GeTiO₄ (Pbcn) / ML-HSE06 hybrid DFT / estimated band gap: 3.83 eV
K₂CoRu₂S₆ (C2/m) / ML-HSE06 hybrid DFT / estimated band gap: 0.88 eV
CuTe₃PtRhS₁₀ (R3̄) / ML-HSE06 hybrid DFT / estimated band gap: 0.97 eV
ZrNb2O5 (P63mc) / ML-HSE06 hybrid DFT / estimated band gap: 1.27 eV
AgTi₂O₆ (C2/c) / ML-HSE06 hybrid DFT / estimated band gap: 1.46 eV
Ba₃SrCu₂F₁₂ (Cmce) / ML-GW (G0W0 from r2SCAN) / estimated band gap: 5.44 eV
Sr₂CoHfO₆ (Fm3̄m) / ML-DD-r2SCANH with spin-orbit coupling / estimated band gap: 2.72 eV
AcClTe (P6̄m2) / ML-HSE06 hybrid DFT / estimated band gap: 2.06 eV